According to an ML model of a learned potential, Ge<sub>0.17</sub>Si<sub>0.75</sub>Te<sub>0.08</sub> glass has a mass density of 4.0 g cm⁻³.
According to ML-r2SCAN, RbMoSbS<sub>6</sub> (P4<sub>1</sub>22, tetragonal) (temperature: 300) has an average lattice thermal conductivity κ<sub>L</sub> at 300 K without isotope scattering (Boltzmann transport equation, r2SCAN) of 0.6 W/(m K).
At the ML-r2SCAN level, SrIn2GeS6 (P321) (at 300 K) shows a phonon thermal conductivity of the isotopically pure crystal of 0.9 W/(m K).
According to ML-r2SCAN, PdAu<sub>4</sub>Zn<sub>5</sub> (P4/mmm, tetragonal) has a plasma frequency of 8.4 eV.